Estimated by a model fitted to DFT

Crystal; Theory; Remark; Result
Co2FeSi(100)/NaCl(100) junction; estimated r2SCAN+rVV10; this method failed a lab check: work of separation; ideal work of separation (W_sep) 1.01 J m⁻²
ThN(100)/Ta2Te3(20-1) junction; estimated r2SCAN+rVV10; -; ideal work of separation (W_sep) 1.3 J m⁻²
Hf2Ge(101)/Sc2C(0001) junction; estimated r2SCAN+rVV10; -; ideal work of separation (W_sep) 2.42 J m⁻²
TiB(101)/Nb3Te(100) junction; estimated r2SCAN+rVV10; -; ideal work of separation (W_sep) 3.97 J m⁻²
CuS(0001)/Ba3As2O8(0001) junction; estimated r2SCAN+rVV10; this method failed a lab check: work of separation; ideal work of separation (W_sep) 0.55 J m⁻²
HgF2(111)/AgCd2GaS4(010) junction; estimated r2SCAN+rVV10; -; ideal work of separation (W_sep) 1.13 J m⁻²
ScNiSb(100)/CdSnAs2(100) junction; estimated r2SCAN+rVV10; -; ideal work of separation (W_sep) 1.26 J m⁻²
NbRh3(100)/HfW2(100) junction; estimated r2SCAN+rVV10; -; ideal work of separation (W_sep) 5.62 J m⁻²
Pnma Ru2Si(100) on P-43m Cu3TaS4(110); estimated r2SCAN+rVV10; this method failed a lab check: work of separation; ideal work of separation (W_sep) 2.12 J m⁻²
WC(10-10)/CuS(0001) junction; estimated r2SCAN+rVV10; -; ideal work of separation (W_sep) 2.25 J m⁻²
LaPt2(111)/Zn2PN3(100) junction; estimated r2SCAN+rVV10; this method failed a lab check: work of separation; ideal work of separation (W_sep) 1.84 J m⁻²
V3Si(100)/Pt2Si3(0001) junction; estimated r2SCAN+rVV10; -; ideal work of separation (W_sep) 3.79 J m⁻²
Au(100)/YZn(110) junction; estimated r2SCAN+rVV10; -; ideal work of separation (W_sep) 3.33 J m⁻²
P63/mcm Zr5Si3(10-10) on I4/mmm TaNi2(001); estimated r2SCAN+rVV10; -; ideal work of separation (W_sep) 4.44 J m⁻²
LaPb3(100)/Ag(111) junction; estimated r2SCAN+rVV10; -; ideal work of separation (W_sep) 1.6 J m⁻²
Zr(0001) deposited on corundum-structured Al2O3(01−12); estimated r2SCAN+rVV10; this method failed a lab check: a work of adhesion's change between two substrates; separation work 2.15 J m⁻²